Surrogate-model predictions for materials that may not exist (not simulated directly):

Pt2Ag3 intermetallic [No. 164] / ML-r2SCAN / vibrational free energy at 1000 K -484 meV per atom
La2IrAgSc intermetallic [No. 11] / ML-r2SCAN / ε_2^inter(1.25 eV) 28.5
Rb2YNb2S7I [No. 123] / ML-r2SCAN shifted to the HSE06 gap / absorption threshold for vertical transitions at α = 10 μm⁻¹ 2.43 eV
lithium barium gallium fluoride (LiBaGaF6) [No. 163], absolute temperature 300 K / ML-r2SCAN / median lifetime of the phonons responsible for heat conduction 4.7 ps
TaPdNi2 intermetallic [No. 123] / ML-r2SCAN / modulus of the electron spin polarization P(E_F) 14.1 %
CsSr3SbO6 [No. 167] / ML-r2SCAN / effective hole mass for density of states calculations 9.2 mₑ
BiAs2Pt2AuO12 [No. 163] / ML-r2SCAN+U / in-plane electron effective mass m*_ab 1.59 mₑ
SrCo2H6 [Pmma] / ML-r2SCAN / ρλ figure of merit along the worst transport axis 172 ×10⁻¹⁶ Ω m²